Estimated by a model fitted to DFT

We ran ML-HSE06 on the Se_{O}-Ge_{Si} complex in alpha-quartz silicon dioxide [P3221] and found that its pair binding energy for Ge_{Si}[0] + Se_{O}[0] -> (Ge_{Si}–Se_{O})[0] (positive = bound) is 0.53 eV. We ran surrogate HSE06 on Mo on Cd's site next to interstitial Be in zinc-blende CdTe [F-43m] and found that its pair binding energy for Mo_{Cd}[0] + Be_{i}[0] -> (Mo_{Cd}–Be_{i})[0] (positive = bound) is 0.5 eV. We ran ML-HSE06 on a vacancy of Si next to interstitial N in diamond cubic Si [Fd-3m] and found that its pair binding energy for V_{Si}[0] + N_{i}[+] -> (V_{Si}–N_{i})[+] (positive = bound) is 2.62 eV. We ran ML-estimated HSE06 on the Ti_{Ga}-Sr_{Ga} complex in IGZO (InGaZnO4) [P2/m] (ordered alloy) and found that its pair binding energy for E_F = E_v + E_g/2 (positive = bound) is 0.51 eV. When the Sr_{O}-Hf_{Ti} complex in tetragonal STO [I4/mcm] is calculated with ML-estimated HSE06, the pair binding energy for Hf_{Ti}[0] + Sr_{O}[2+] -> (Hf_{Ti}–Sr_{O})[2+] (positive = bound) is -0.04 eV. When the Ge_{Zr}-Ba_{Zr} complex in baddeleyite (zirconium dioxide) is calculated with ML-predicted HSE06, the pair binding energy for Ba_{Zr}[0] + Ge_{Zr}[0] -> (Ba_{Zr}–Ge_{Zr})[0] (positive = bound) is 1.46 eV. When interstitial C next to interstitial Na in anatase TiO2 [I41/amd] is calculated with surrogate HSE06, the pair binding energy for Fermi level at the host's own trapped hole's level (positive = bound) is -0.18 eV. When the Sr_{Hf}-Ag_{Hf} complex in polar orthorhombic hafnia [Pca21] is calculated with surrogate HSE06, the pair binding energy for Ag_{Hf}[-] + Sr_{Hf}[0] -> (Ag_{Hf}–Sr_{Hf})[-] (positive = bound) is 1.09 eV.